formula; symmetry; functional; highest longitudinal phonon frequency at gamma [cm-1]
barium lanthanum oxide BaLa2O4; #227; ML-r²SCAN; 494
magnesium scandium fluoride MgSc2F8; #12; ML-r2SCAN+rVV10; 681
B2FeLi3O6; #14; ML-r2SCAN+U; 1404
NdIn3S6; P21/m; ML-r²SCAN; 348
IrSe3Si; #148; ML-r²SCAN; 479
potassium nickel(IV) periodate (KNiIO6); #149; ML-r²SCAN; 726
Y3ScO6; R-3; ML-r²SCAN; 657
calcium manganese titanium nitride CaMnTiN3; #15; ML-r²SCAN; 784
As3N3O10Tb2Th6Zr2; #2; ML-r²SCAN; 747
NiS14Te2Y6; #143; ML-r²SCAN; 375
Ba2GeO10Si3; #4; ML-r²SCAN; 1140
calcium thiosilicate (Ca2SiS4); #11; ML-r²SCAN; 583
Ba2VO4Cl; Pbcm; ML-r²SCAN; 922
AlB2Ba3In3Te12; #5; ML-r²SCAN; 591
RaGeF6; F-43m; ML-r²SCAN; 667
GaIF6; P21; ML-r2SCAN+rVV10; 652
Na3ScP2; Ibam; ML-r2SCAN+rVV10; 390
In5P3S3; #25; ML-r2SCAN+rVV10; 388
CrPSSe3; #12; ML-r2SCAN+rVV10; 526
OSr2Te; #129; ML-r2SCAN+rVV10; 461
thallium gallium nitride TlGa2N3; #9; ML-r²SCAN; 695
BrCd2NaO2; #180; ML-r²SCAN; 560
double perovskite Ca2NiO6W; -; ML-r2SCAN+U; 810
OsInGaAl; Pmn21; ML-r²SCAN; 396
lanthanum zirconium selenide La2ZrSe5; #62; ML-r2SCAN+rVV10; 248
magnesium manganese oxide Mg6MnO8; #36; ML-r2SCAN+U; 721
silver bismuth selenide AgBi5Se8; #64; ML-r2SCAN+rVV10; 190
Mg2O6SbW; #1; ML-r2SCAN+U; 752
Mg2O5Sb2; #14; ML-r²SCAN; 764
ZnSmAlSe2S2; C2; ML-r²SCAN; 469
TaNbCu6Te6Cl2; P-1; ML-r²SCAN; 310
NaGeC6H3F5; #4; ML-r2SCAN+rVV10; 2860